Surrogate-model predictions (not calculations)

ML-r2SCAN+rVV10 gives Pm-3m TbZn(110) on C2/c Lu2SiO5(11-1) (remark: this method failed a lab check) a work of separation of 1.6 J/m². ML-r2SCAN+rVV10 predicts that Na(110) (Im$\bar{3}$m)/BN(110) (F$\bar{4}$3m) (remark: this method failed a lab check) has a work of separation of 0.6 J/m².